Ba4Ca4RuPt (R3m), Ba and Ru on each other's sites, charge: 0 | ML-DFT-r2SCAN | antisite pair formation energy (nearby sites) 2.44 eV
InGa7P8 (Pm), Ga and In on each other's sites, charge: 0 | ML-DFT-r2SCAN | antisite pair formation energy (nearby sites) -0.18 eV
Al₂Ca₄Ge₂O₁₁ (No. 5), single Al ↔ Ge site swap, charge: 0 | ML-DFT-r2SCAN | antisite pair formation energy (nearby sites) 0.72 eV
LaGa₇Sb₈ (No. 216), single La ↔ Ga site swap, charge: 0 | ML-r2SCAN+rVV10 | antisite pair formation energy (nearby sites) 2.92 eV
Cu₅Zr₃ (No. 2), single Zr ↔ Cu site swap, charge: 0 | ML-DFT-r2SCAN | antisite pair formation energy (nearby sites) 1.62 eV
RhRuIn₂ (No. 123), single Rh ↔ Ru site swap, charge: 0 | ML-DFT-r2SCAN | antisite pair formation energy (nearby sites) -0.05 eV
BeMgGe (No. 129), single Be ↔ Mg site swap, charge: 0 | ML-DFT-r2SCAN | antisite pair formation energy (nearby sites) 1.82 eV
Al2Ag2Te2SeS (C2), Ag and Al on each other's sites, charge: 0 | ML-DFT-r2SCAN | antisite pair formation energy (nearby sites) 1.44 eV
Ca₅Ge₂N₆ (No. 12), single Ca ↔ Ge site swap, charge: 0 | ML-DFT-r2SCAN | antisite pair formation energy (nearby sites) 3.71 eV
Zn₄YLa₇Ba₄ (No. 1), single Zn ↔ La site swap, charge: 0 | ML-DFT-r2SCAN | antisite pair formation energy (nearby sites) 0.90 eV
Cs2WSe4 (Pnma), Se and W on each other's sites, charge: 0 | ML-DFT-r2SCAN | antisite pair formation energy (nearby sites) 4.10 eV
Y4Ga2O9 (P21/c), Ga and Y on each other's sites, charge: 0 | ML-DFT-r2SCAN | antisite pair formation energy (nearby sites) 2.29 eV
AgZnMg₁₃SrBa₂ (No. 216), single Sr ↔ Ag site swap, charge: 0 | ML-DFT-r2SCAN | antisite pair formation energy (nearby sites) 1.06 eV
HfRb₄Se₄ (No. 137), single Se ↔ Rb site swap, charge: 0 | ML-r2SCAN+rVV10 | antisite pair formation energy (nearby sites) 3.80 eV
CuPtRh₂ (No. 160), single Cu ↔ Rh site swap, charge: 0 | ML-DFT-r2SCAN | antisite pair formation energy (nearby sites) -0.09 eV
ZrSrP₂ (No. 166), single Zr ↔ P site swap, charge: 0 | ML-DFT-r2SCAN | antisite pair formation energy (nearby sites) 5.91 eV
NiSO₄ (No. 12), single S ↔ Ni site swap, charge: 0 | ML-r2SCAN+U | antisite pair formation energy (nearby sites) 5.94 eV
La4GeSb2Te (I-42m), Sb and Te on each other's sites, charge: 0 | ML-r2SCAN+rVV10 | antisite pair formation energy (nearby sites) -0.06 eV
FeY (No. 129), single Fe ↔ Y site swap, charge: 0 | ML-DFT-r2SCAN | antisite pair formation energy (nearby sites) 3.19 eV
Bi₂Ca₄O₉ (No. 165), single Ca ↔ O site swap, charge: 0 | ML-DFT-r2SCAN | antisite pair formation energy (nearby sites) 6.71 eV
Y₅Se₇ (No. 12), single Y ↔ Se site swap, charge: 0 | ML-DFT-r2SCAN | antisite pair formation energy (nearby sites) 6.87 eV
SnZr₃Pd₆ (No. 11), single Zr ↔ Sn site swap, charge: 0 | ML-DFT-r2SCAN | antisite pair formation energy (nearby sites) 0.32 eV
Ta₅GeO₂ (No. 140), single O ↔ Ge site swap, charge: 0 | ML-DFT-r2SCAN | antisite pair formation energy (nearby sites) 2.88 eV
Ni₄AsAu₆ (No. 65), single As ↔ Ni site swap, charge: 0 | ML-DFT-r2SCAN | antisite pair formation energy (nearby sites) 1.42 eV
Ni3AlGe4 (P21/m), Ni and Al on each other's sites, charge: 0 | ML-DFT-r2SCAN | antisite pair formation energy (nearby sites) 1.77 eV
Ru₃TiC (No. 221), single Ru ↔ Ti site swap, charge: 0 | ML-DFT-r2SCAN | antisite pair formation energy (nearby sites) 3.33 eV
Nb₂TaSi₆ (No. 21), single Nb ↔ Si site swap, charge: 0 | ML-DFT-r2SCAN | antisite pair formation energy (nearby sites) 4.12 eV
CuCoAs (No. 129), single Co ↔ Cu site swap, charge: 0 | ML-DFT-r2SCAN | antisite pair formation energy (nearby sites) 0.69 eV
Al₆Ni₄O₁₂Te (No. 217), single Al ↔ Ni site swap, charge: 0 | ML-DFT-r2SCAN | antisite pair formation energy (nearby sites) 1.75 eV
Rh₂Ga₃Mn (No. 3), single Mn ↔ Ga site swap, charge: 0 | ML-DFT-r2SCAN | antisite pair formation energy (nearby sites) 0.37 eV
SnAgNd (No. 186), single Ag ↔ Sn site swap, charge: 0 | ML-DFT-r2SCAN | antisite pair formation energy (nearby sites) 1.70 eV
HgRb₂SiS₄ (No. 36), single Rb ↔ Hg site swap, charge: 0 | ML-DFT-r2SCAN | antisite pair formation energy (nearby sites) 1.71 eV